Rough figures, taken from calculations and perturbed at random

germanium dioxide in No. 136, K hopping between interstitial positions, rutile, +1 charge state by approximate DFT-r2SCAN => migration energy along [0 0 1] 0.14 eV
alpha-alumina, C at the Al position neighboring interstitial O by approximate DFT-HSE06 (remark: the host may rearrange around C_Al–O_i(+3)) => charge-state transition level (3+/2+) referenced to the VBM 0.58 eV
wurtzite zinc oxide, S at the O position neighboring a Zn vacancy defect by approximate DFT-HSE06 (remark: S_O–v_Zn(+4) can rearrange into a lower defect; S_O–v_Zn(+4) may not be converged; S_O–v_Zn can rearrange into a lower defect) => charge-state transition level (4+/+) referenced to the VBM 0.79 eV
monoclinic ZrO2 in P21/c, Hf on Zr's site next to La on Zr's site by approximate DFT-HSE06 (remark: the host may rearrange around Hf_Zr–La_Zr(+1); the host may rearrange around La_Zr(+1)) => binding energy of the complex (> 0 is attractive) for (Hf_{Zr}–La_{Zr})[+] formed from Hf_{Zr}[0] + La_{Zr}[+] 0.35 eV
monoclinic HfO2 in P21/c, Ta on Hf's site next to interstitial N by approximate DFT-HSE06 (remark: Ta_Hf–N_i(-2) can rearrange into a lower defect; Ta_Hf–N_i can rearrange into a lower defect) => charge-state transition level (0/2−) referenced to the VBM 3.61 eV
zinc-blende GaAs in F-43m, In on Ga's site next to interstitial H by approximate DFT-HSE06 => binding energy of the complex (> 0 is attractive) for (In_{Ga}–Hᵢ)[+] formed from In_{Ga}[0] + Hᵢ[+] 0.66 eV
gallium oxide in No. 12, Ge hopping between interstitial positions, β-phase, +4 charge state by approximate DFT-r2SCAN (remark: In r2SCAN a form with the displaced host atom further from the guest, or the host further rearranged, lies up to 0.1 eV below the lowest compact form) => migration energy along [0 0 1] 1.03 eV
4H-SiC in P63mc, F on C's site next to Ga on Si's site by approximate DFT-HSE06 => binding energy of the complex (> 0 is attractive) for neutral pair from neutral constituents 4.07 eV
bixbyite In2O3 in Ia-3, N on O's site next to interstitial F by approximate DFT-HSE06 (remark: N_O–F_i can rearrange into a lower defect; F_i can rearrange into a lower defect) => binding energy of the complex (> 0 is attractive) for (N_{O}–Fᵢ)[−] formed from N_{O}[0] + Fᵢ[−] 0.57 eV
zirconium silicate in No. 141, La at the Zr position neighboring an O vacancy defect by approximate DFT-HSE06 => binding energy of the complex (> 0 is attractive) for (La_{Zr}–Vac_{O})[2+] formed from La_{Zr}[0] + Vac_{O}[2+] 0.86 eV
β-silicon nitride, C at the Si position neighboring P at the Si position by approximate DFT-HSE06 => charge-state transition level (+/0) referenced to the VBM 2.24 eV
titanium dioxide in No. 136, Zn hopping between interstitial positions, rutile, +2 charge state by approximate DFT-r2SCAN => migration energy along [0 0 1] 0.44 eV
Si2N2O in Cmc21, vacancy of Si next to interstitial H by approximate DFT-HSE06 (remark: the host may rearrange around v_Si–H_i(+1); v_Si can rearrange into a lower defect) => binding energy of the complex (> 0 is attractive) for (Vac_{Si}–Hᵢ)[+] formed from Vac_{Si}[0] + Hᵢ[+] 2.47 eV
wurtzite GaN in P63mc, Cd on Ga's site next to Li on Ga's site by approximate DFT-HSE06 (remark: the host may rearrange around Cd_Ga–Li_Ga(+1)) => binding energy of the complex (> 0 is attractive) for (Cd_{Ga}–Li_{Ga})[+] formed from Cd_{Ga}[0] + Li_{Ga}[+] 0.74 eV
IGZO in No. 10, Na hopping between interstitial positions, ordered crystalline, +1 charge state by approximate DFT-HSE06 => migration energy along [0 1 0] 0.84 eV
cubic diamond (carbon), substitutional Mg atom neighboring a substitutional Si atom by approximate DFT-HSE06 => binding energy of the complex (> 0 is attractive) for (Mg_{C}–Si_{C})[0] formed from Mg_{C}[0] + Si_{C}[0] 2.55 eV
YAG in No. 230, Cl hopping between interstitial positions, garnet, -1 charge state by approximate DFT-HSE06 (remark: In r2SCAN a form with the displaced host atom further from the guest, or the host further rearranged, lies up to 0.7 eV below the lowest compact form) => migration energy along [1 1̄ 1] 1.63 eV
rhombohedral lanthanum aluminate, Sr at the La position neighboring an O vacancy defect by approximate DFT-HSE06 => binding energy of the complex (> 0 is attractive) for (Sr_{La}–Vac_{O})[+] formed from Sr_{La}[−] + Vac_{O}[2+] 0.57 eV
hexagonal lanthanum oxide, F at the O position neighboring a La vacancy defect by approximate DFT-HSE06 (remark: the host may rearrange around F_O–v_La(0); F_O–v_La can rearrange into a lower defect; the host may rearrange around v_La(-1)) => binding energy of the complex (> 0 is attractive) for (F_{O}–Vac_{La})[0] formed from F_{O}[+] + Vac_{La}[−] 0.55 eV
HfZrO4 in Pc, Y on Zr's site, an ordered alloy by approximate DFT-HSE06 (remark: the host may rearrange around Y_Zr(+1)) => charge-state transition level (+/0) under the CBM 5.13 eV
wurtzite BeO in P63mc, B on Be's site next to a vacancy of O by approximate DFT-HSE06 (remark: B_Be–v_O can rearrange into a lower defect) => binding energy of the complex (> 0 is attractive) for (B_{Be}–Vac_{O})[+] formed from B_{Be}[+] + Vac_{O}[0] -0.18 eV
rutile SnO2 in P42/mnm, Ta on Sn's site next to a vacancy of O by approximate DFT-HSE06 => charge-state transition level (3+/+) referenced to the VBM 1.98 eV
SiO2 in P3221, Br migration by the interstitial mechanism, α-quartz, charge +1 by approximate DFT-r2SCAN => migration energy along [0 0 1] 0.51 eV
c-silicon, Bi-vacancy complex by approximate DFT-HSE06 (remark: the host may rearrange around v_Si(-2)) => binding energy of the complex (> 0 is attractive) for (Bi_{Si}–Vac_{Si})[−] formed from Bi_{Si}[+] + Vac_{Si}[2−] 2.44 eV